Estimated by a model fitted to DFT

estimated r2SCAN+rVV10 predicts that a Sr(111) coating on V-ended V3Si(001) (A15 structure) (remark: this method has passed no lab check, and failed one on pairs that react) has an interfacial cleavage energy of 1.62 J/m^2.

estimated r2SCAN+rVV10 gives Pmmn Cu3Al(100) on P42/mnm MoO2(100) a work of separation (WoS) of 1.47 J/m^2.

estimated r2SCAN+rVV10 gives a Ce(001) coating on Si3N4(0001) (α-silicon nitride structure) (remark: this method failed its lab check) an interfacial cleavage energy of 2.99 J/m^2.

estimated r2SCAN+rVV10 predicts that half-Heusler TaRuSb(110) on chalcopyrite-type ZnSnSb2(100) has a work of separation (WoS) of 1.83 J/m^2.

estimated r2SCAN+rVV10 gives Pm-3m TbHg(111) on F-43m ScPtSb(110) (remark: this method failed a lab check: work of separation) a work of separation (WoS) of 2.11 J/m^2.

estimated r2SCAN+rVV10 predicts that cubic SrTl(110) on hexagonal TaB2(0001) has a work of separation (WoS) of 2.46 J/m^2.

estimated r2SCAN+rVV10 gives monoclinic Co2Al9(101) on orthorhombic YGe3(021) a work of separation (WoS) of 2.39 J/m^2.

estimated r2SCAN+rVV10 predicts that cubic ZrRh3(100) on anosovite-type Ta3N5(001) (remark: this method failed a lab check: work of separation) has a work of separation (WoS) of 2.97 J/m^2.

estimated r2SCAN+rVV10 predicts that tetragonal MnPd(001) on orthorhombic FeB(001) has a work of separation (WoS) of 4.13 J/m^2.

estimated r2SCAN+rVV10 predicts that Fddd TiSi2(001) on Fm-3m Co2MnSi(110) has a work of separation (WoS) of 3.92 J/m^2.

estimated r2SCAN+rVV10 gives Ag(001) on Na2O(111) (antifluorite structure) (remark: this method failed a lab check: a work of adhesion's change between two substrates) an interfacial cleavage energy of 0.54 J/m^2.

estimated r2SCAN+rVV10 gives TaN(11-20) (P-62m) on B2 PrHg(100) a work of separation (WoS) of 3.07 J/m^2.

estimated r2SCAN+rVV10 predicts that anti-ThCr2Si2-type Gd2BiO2(001) on NaCl-type PaAs(100) has a work of separation (WoS) of 2.44 J/m^2.

estimated r2SCAN+rVV10 predicts that a Tl(0001) coating on Sr-ended SrZrO3(010) (orthorhombic perovskite structure) (remark: this method failed a lab check: a work of adhesion's change between two substrates) has an interfacial cleavage energy of 0.6 J/m^2.

estimated r2SCAN+rVV10 predicts that Im-3m Ta(100) on R-3m Bi(0001) has a work of separation (WoS) of 1.9 J/m^2.

estimated r2SCAN+rVV10 gives tetragonal Sn(110) on orthorhombic RuB2(110) a work of separation (WoS) of 1.9 J/m^2.

estimated r2SCAN+rVV10 predicts that cubic GaSb(100) on stannite-type Cu2CdSnTe4(001) has a work of separation (WoS) of 1.24 J/m^2.

estimated r2SCAN+rVV10 predicts that Fm-3m ZrN(100) on I4/mmm MoSi2(101) has a work of separation (WoS) of 2.38 J/m^2.

estimated r2SCAN+rVV10 predicts that enargite-type Cu3PSe4(010) on rhombohedral KLaO2(0001) has a work of separation (WoS) of 0.37 J/m^2.

estimated r2SCAN+rVV10 predicts that Fd-3m LaRh2(110) on P3221 SiO2(10-10) (remark: this method failed a lab check: work of separation) has a work of separation (WoS) of 2.82 J/m^2.

estimated r2SCAN+rVV10 gives half-Heusler YNiSb(110) on tetragonal Ca4As2O(001) a work of separation (WoS) of 1.01 J/m^2.

estimated r2SCAN+rVV10 gives cubic SrTl(111) on CaF2-type NiSi2(111) a work of separation (WoS) of 1.61 J/m^2.

estimated r2SCAN+rVV10 gives I41/amd YSi2(001) on Pnma GeSe(001) (remark: this method failed a lab check: work of separation) a work of separation (WoS) of 0.7 J/m^2.

estimated r2SCAN+rVV10 gives Pm-3m NbRh3(100) on Fm-3m VN(100) a work of separation (WoS) of 3.01 J/m^2.

estimated r2SCAN+rVV10 gives a Zr(0001) coating on GeO2(0001) (quartz structure) (remark: this method failed a lab check: a work of adhesion's change between two substrates) an interfacial cleavage energy of 2.14 J/m^2.

estimated r2SCAN+rVV10 predicts that face-centered cubic Au(110) on bct In(001) has a work of separation (WoS) of 2.15 J/m^2.

estimated r2SCAN+rVV10 predicts that hexagonal Ho(10-10) on cubic Nb3Sn(100) has a work of separation (WoS) of 3.18 J/m^2.

estimated r2SCAN+rVV10 predicts that cubic SrPd2(111) on rhombohedral AlF3(0001) (remark: this method failed a lab check: work of separation) has a work of separation (WoS) of 0.67 J/m^2.

estimated r2SCAN+rVV10 gives tetragonal Sn(101) on trigonal ZrS2(0001) (remark: this method failed a lab check: work of separation) a work of separation (WoS) of 0.48 J/m^2.

estimated r2SCAN+rVV10 gives tetragonal Zr9S2(001) on cubic Mo3Ge(100) a work of separation (WoS) of 4.53 J/m^2.

estimated r2SCAN+rVV10 gives cubic ScPd3(100) on tetragonal CoSn2(110) a work of separation (WoS) of 2.6 J/m^2.

estimated r2SCAN+rVV10 predicts that Fm-3m TbN(100) on P21/m HfS3(001) has a work of separation (WoS) of 0.89 J/m^2.